Estimated by a model fitted to DFT

formula & method & remark & result \\
\hline
Cmcm InVO4(010) on Fdd2 PdF4(110) & ML-r2SCAN+rVV10 & - & interface separation energy 2.1 J/m^2 \\
orthorhombic CuTe(001) on a tetragonal Y$_{2}$BiO$_{2}$(001) substrate & ML-r2SCAN+rVV10 & - & interface separation energy 2.1 J/m^2 \\
K(110)/CaO(110) stack & ML-r2SCAN+rVV10 & this method failed a lab check: a work of adhesion's change between two substrates & work of interfacial separation per unit area 0.6 J/m^2 \\
I41/amd Mo2N(001) on P6/mmm YGa2(0001) & ML-r2SCAN+rVV10 & - & interface separation energy 2.6 J/m^2 \\
body-centered cubic Li(110) on a tetragonal Pr$_{2}$O$_{2}$Te(103) substrate & ML-r2SCAN+rVV10 & this method failed a lab check: work of separation & interface separation energy 1 J/m^2 \\
rhombohedral CdCl$_{2}$(0001) on a scheelite-type CaWO$_{4}$(112) substrate & ML-r2SCAN+rVV10 & - & interface separation energy 0.2 J/m^2 \\
orthorhombic PtGe$_{2}$(101) on a tetragonal Ta$_{3}$B$_{2}$(100) substrate & ML-r2SCAN+rVV10 & - & interface separation energy 3.8 J/m^2 \\
Immm Na2PtO2(001) on P21/c Sr2B2O5(001) & ML-r2SCAN+rVV10 & - & interface separation energy 0.8 J/m^2 \\
monoclinic TaS$_{3}$(10-1) on a hexagonal ScB$_{2}$(10-11) substrate & ML-r2SCAN+rVV10 & - & interface separation energy 1.3 J/m^2 \\
tetragonal TaRu(110) on an orthorhombic Ag$_{2}$GeS$_{3}$(110) substrate & ML-r2SCAN+rVV10 & this method failed a lab check: work of separation & interface separation energy 3.1 J/m^2 \\
cubic SrN$_{2}$O$_{6}$(100) on a TiO$_{2}$(112) [I4$_{1}$/amd] substrate & ML-r2SCAN+rVV10 & - & interface separation energy 0.4 J/m^2 \\
tetragonal Nb$_{5}$Ge$_{3}$(110) on a cubic perovskite RbGeI$_{3}$(110) substrate & ML-r2SCAN+rVV10 & this method failed a lab check: work of separation & interface separation energy 1.5 J/m^2 \\
F-43m BN(100) on P4/mbm RbAlF4(001) & ML-r2SCAN+rVV10 & - & interface separation energy 0.4 J/m^2 \\
Fm-3m AcH2(111) on R-3m Sb2Te3(0001) & ML-r2SCAN+rVV10 & this method failed a lab check: work of separation & interface separation energy 1.3 J/m^2 \\
cubic BaSnO$_{3}$(100) on an orthorhombic Sr$_{3}$As$_{4}$(110) substrate & ML-r2SCAN+rVV10 & - & interface separation energy 1.6 J/m^2 \\
Pm-3m TmAu(100) on Cmcm SrSn(010) & ML-r2SCAN+rVV10 & - & interface separation energy 1.5 J/m^2 \\
Cu3Au-type NbIr$_{3}$(100) on a tetragonal HgI$_{2}$(001) substrate & ML-r2SCAN+rVV10 & this method failed a lab check: work of separation & interface separation energy 1.9 J/m^2 \\
P4/mmm CoPt(100) on Fm-3m Pt(110) & ML-r2SCAN+rVV10 & - & interface separation energy 4.5 J/m^2 \\
hexagonal Zr(0001) on a tetragonal Pt$_{3}$Ge(101) substrate & ML-r2SCAN+rVV10 & - & interface separation energy 4.9 J/m^2 \\
orthorhombic BaMgF$_{4}$(010) on a hexagonal LaSeF(10-12) substrate & ML-r2SCAN+rVV10 & - & interface separation energy 1.1 J/m^2 \\
cubic TaN(100) on an orthorhombic Ti$_{3}$B$_{4}$(001) substrate & ML-r2SCAN+rVV10 & - & interface separation energy 5.3 J/m^2 \\
hexagonal Zr$_{5}$Ge$_{3}$(0001) on a hexagonal AlB$_{2}$(0001) substrate & ML-r2SCAN+rVV10 & - & interface separation energy 3.6 J/m^2 \\
Be(0001)/MoB(110) stack & ML-r2SCAN+rVV10 & this method has passed no lab check, and failed one on pairs that react & work of interfacial separation per unit area 3.3 J/m^2 \\
P63/mcm Zr5Al3C(0001) on P63/mmc Be(0001) & ML-r2SCAN+rVV10 & - & interface separation energy 3.2 J/m^2 \\